Surrogate-model predictions for known or invented materials (not first-principles results).

cubic GdSb(100)/hexagonal Ba4Ta2O9(0001) Schottky contact by ML-r2SCAN+rVV10 with HSE06 band edges (remark: this method failed a lab check; 4f levels left out) -> electron barrier 4.45 eV
Im-3m Ta(110) on P4/nmm BiOI(001) by ML-r2SCAN+rVV10 with HSE06 band edges (remark: this method failed a lab check) -> electron barrier -0.60 eV